Machine-learning estimates, not calculations

formula; space group; case; theory; remark; result
diamond cubic Si; Fd-3m; complex of the Bi_Si substitutional defect and interstitial Fe at nearest-neighbour separation; surrogate HSE06; shallow levels aren't counted; transition level above valence band (+1/0) 1.05 eV
MgO; -; diffusing Pt interstitials in the 0 charge state, rock-salt; ML-r2SCAN; -; diffusion barrier 0.88 eV
θ-Al2O3; -; diffusing Te interstitials in the 0 charge state; surrogate HSE06; -; hopping barrier for long-range diffusion 0.3 eV
4H-SiC; -; complex of an interstitial O atom and Sr substituting for Si at nearest-neighbour separation; ML-predicted HSE06; -; reaction energy gain for Sr_Si(-1) + O_i(0) → Sr_Si–O_i(-1) 1.31 eV
AlN; P63mc; diffusing Hf interstitials in charge state +2, wurtzite; surrogate r2SCAN; -; rate-limiting migration barrier 1.97 eV
rutile SnO2; -; Ge interstitial with charge +2; estimated r2SCAN; -; migration barrier 1 eV
zinc-blende InP; F-43m; Li_i interstitial beside a P atom occupying an In site; ML-estimated HSE06; shallow levels aren't counted; thermodynamic charge transition level (+3/+1) from the valence band 0.48 eV
crystalline InGaZnO4, with Ga and Zn ordered in rows; -; W_In-W_Zn pair; ML-HSE06; -; binding energy (positive if they attract) (W_In(+3) + W_Zn(+3) → W_In–W_Zn(+6)) -2.08 eV